Surrogate-model predictions

Crystal  Method  Remark  Work of separation [J/m^2]
Pnma Co2Si(100) on Pcca BiGaO3(100)  surrogate r2SCAN+rVV10  this method failed a lab check: work of separation  2
R-3m PtCoO2(0001) on P63/mmc InSe(0001)  surrogate r2SCAN+rVV10  this method failed a lab check: work of separation  1.7